Every entry in this file is a machine-learned estimate of what the listed functional would return, not a calculated or measured result. Some random noise has been added.

At the ML-estimated HSE06 level, the pair stabilization energy (energy saved by combining two neutral defects into a neutral complex) for Ni at a site normally held by Cd immediately neighbouring Fe substituting for Cd in zinc-blende CdTe is about 1.07 eV.
Using ML-estimated HSE06, we find that the neutral binding energy (referenced to the two isolated neutral defects, positive if pairing is favoured) for a complex of one Al atom in an interstitial position and a single Cu atom replacing In at nearest-neighbour separation in zinc-blende InP is 2.91 eV.
ML-estimated r2SCAN segregation energy per dopant atom for Sn on the Si sublattice sitting between the In film and the Si(110) surface (remark: an idealized interface): -0.3 eV.
Evaluating the relaxed work of separation (impurity left on the energetically preferred surface) for the Rh(001)/SnO2(110) (rutile structure) boundary decorated with H at a coverage of 1/2 ML (remark: not checked against measurements) with ML-estimated r2SCAN gives 0.6 J/m².
Question: For silicon containing Mn on a host lattice site and an extra N atom between lattice sites as nearest neighbours, what is the pair stabilization energy (energy saved by combining two neutral defects into a neutral complex) in ML-estimated HSE06? Answer: 2.0 eV.
This section concerns an extra Cl atom between lattice sites trapped by a single In4V defect in silicon (remark: all defects neutral), whose interstitial trapping energy in ML-estimated HSE06 is 4.03 eV.
Within ML-estimated HSE06, the neutral-state binding energy for a single Ga atom replacing La as a nearest neighbour of Y substituting for La in La2O3 (P-3m1) comes to 0.6 eV.
If you need the bulk-to-interface segregation energy for an interstitial Zr atom sitting between the La film and the Si(111) surface (remark: an idealized interface), ML-estimated r2SCAN gives about -2.36 eV.
For the pair binding energy (energy of the isolated neutral defects minus that of the neutral pair) of the Pt_i defect and a single Pt interstitial on neighbouring sites in Si, ML-estimated HSE06 yields 1.0 eV.
Using ML-estimated HSE06, we find that the neutral-state binding energy for Cu at an interstitial site directly beside a single Au interstitial in rutile GeO2 is 1.89 eV.
ML-estimated r2SCAN predicts the segregation energy (best interface site versus semiconductor bulk, negative values favour pile-up) for the W/Ge(110) heterointerface hosting an interstitial Cl atom (remark: an idealized interface) to be about -3.3 eV.
For the nearest-neighbour pair of a single N atom replacing O and one Ru atom in an interstitial position in Cu2O (remark: all defects neutral), ML-estimated HSE06 gives the defect-pair binding energy as 2.1 eV.
With ML-estimated HSE06, the neutral-pair binding energy for a single Nb atom replacing Si and a single B atom replacing Si in adjacent positions in the SiC (P63mc) lattice is 3.1 eV.
Applied to O at an interstitial site at the Si(111) face beneath a layer of Hf5Ge3 (Mn5Si3 type) (remark: an idealized interface), ML-estimated r2SCAN gives the dopant segregation energy (positive if the dopant prefers the semiconductor interior to every interface site) as about -1.65 eV.
Within the ML-estimated r2SCAN approximation, the dopant segregation energy (positive if the dopant prefers the semiconductor interior to every interface site) for the O_i defect at the buried interface of TaIr3-covered Si(001) (remark: an idealized interface) takes the value -0.27 eV.
Our ML-estimated HSE06 estimate of the capture energy (drop in energy on adding one neutral interstitial to the neutral cluster) for a dopant-vacancy complex of composition Se2V in germanium with the B interstitial attached is 4.5 eV.
